Properties predicted by machine learning for real and hypothetical materials.

ML-r2SCAN with HSE06's shift run on amorphous Ge0.64Hf0.21Nb0.15O2.075 (remark: a learned potential made the glass; this method failed a lab check) finished: estimated Tauc gap energy ET = 4.77 eV
ML-r2SCAN with HSE06's shift run on amorphous Sr0.75Ti0.13Al0.07Ba0.05O1.165 (remark: a learned potential made the glass; this method failed a lab check) finished: estimated Tauc gap energy ET = 4.27 eV
ML-r2SCAN with HSE06's shift run on amorphous Hf0.4La0.32Pb0.28O1.56 (remark: a learned potential made the glass; this method failed a lab check) finished: estimated Tauc gap energy ET = 3.38 eV
ML-r2SCAN with HSE06's shift run on amorphous HfAlPOxNy (Hf:Al:P = 62:20:18, O:N = 78:22) (remark: a learned potential made the glass; this method failed a lab check) finished: estimated Tauc gap energy ET = 4.28 eV
ML-r2SCAN with HSE06's shift run on amorphous As17Se25Ta29Te29 (remark: a learned potential made the glass; this method failed a lab check) finished: estimated Tauc gap energy ET = 1.50 eV
ML-r2SCAN with HSE06's shift run on amorphous Zr62Co38 oxide (remark: a learned potential made the glass; this method failed a lab check) finished: estimated Tauc gap energy ET = 4.20 eV
ML-r2SCAN with HSE06's shift run on amorphous Al57Ca24Si19 oxide (remark: a learned potential made the glass; this method failed a lab check) finished: estimated Tauc gap energy ET = 5.90 eV
ML-r2SCAN with HSE06's shift run on amorphous Sn0.49In0.3Si0.14Hf0.07O1.85 (remark: a learned potential made the glass; this method failed a lab check) finished: estimated Tauc gap energy ET = 2.74 eV
ML-r2SCAN with HSE06's shift run on amorphous Sr0.57Nb0.43O1.645 (remark: a learned potential made the glass; this method failed a lab check) finished: estimated Tauc gap energy ET = 4.82 eV
ML-r2SCAN with HSE06's shift run on amorphous Ga46S50Se4 (remark: a learned potential made the glass; this method failed a lab check) finished: estimated Tauc gap energy ET = 2.25 eV
ML-r2SCAN with HSE06's shift run on amorphous Sb83Al13P4 oxide (remark: a learned potential made the glass; this method failed a lab check) finished: estimated Tauc gap energy ET = 3.09 eV
ML-r2SCAN with HSE06's shift run on amorphous Sb60Ga9Se12Te19 (remark: a learned potential made the glass; this method failed a lab check) finished: estimated Tauc gap energy ET = 0.34 eV
ML-r2SCAN with HSE06's shift run on amorphous Hf0.48Al0.28Ca0.24O1.62 (remark: a learned potential made the glass; this method failed a lab check) finished: estimated Tauc gap energy ET = 5.69 eV
ML-r2SCAN with HSE06's shift run on amorphous Si0.51B0.32Al0.11Nb0.06O1.815 (remark: a learned potential made the glass; this method failed a lab check) finished: estimated Tauc gap energy ET = 5.11 eV
ML-r2SCAN with HSE06's shift run on amorphous Ga76Ca24 oxynitride with 52% N (remark: a learned potential made the glass; this method failed a lab check) finished: estimated Tauc gap energy ET = 2.83 eV
ML-r2SCAN with HSE06's shift run on amorphous Al26As7S57Te10 (remark: a learned potential made the glass; this method failed a lab check) finished: estimated Tauc gap energy ET = 1.81 eV
ML-r2SCAN with HSE06's shift run on amorphous Al25Sb22Se53 (remark: a learned potential made the glass; this method failed a lab check) finished: estimated Tauc gap energy ET = 1.42 eV
ML-r2SCAN with HSE06's shift run on amorphous Ge28Sb37Se35 (remark: a learned potential made the glass; this method failed a lab check) finished: estimated Tauc gap energy ET = 0.45 eV
ML-r2SCAN with HSE06's shift run on amorphous Sn0.51B0.27Na0.22O1.535 (remark: a learned potential made the glass; this method failed a lab check) finished: estimated Tauc gap energy ET = 3.14 eV
ML-r2SCAN with HSE06's shift run on amorphous SiZrAlCaOxNy (Si:Zr:Al:Ca = 55:26:10:9, O:N = 72:28) (remark: a learned potential made the glass; this method failed a lab check) finished: estimated Tauc gap energy ET = 4.14 eV
ML-r2SCAN with HSE06's shift run on amorphous Te0.43Zr0.21Bi0.19Ti0.17O1.905 (remark: a learned potential made the glass; this method failed a lab check) finished: estimated Tauc gap energy ET = 3.69 eV
ML-r2SCAN with HSE06's shift run on amorphous Si0.6Sn0.4O2 (remark: a learned potential made the glass; this method failed a lab check) finished: estimated Tauc gap energy ET = 3.88 eV
ML-r2SCAN with HSE06's shift run on amorphous As39S27Sb22Se12 (remark: a learned potential made the glass; this method failed a lab check) finished: estimated Tauc gap energy ET = 1.19 eV
ML-r2SCAN with HSE06's shift run on amorphous Hf0.95Sc0.05O1.975 (remark: a learned potential made the glass; this method failed a lab check) finished: estimated Tauc gap energy ET = 5.46 eV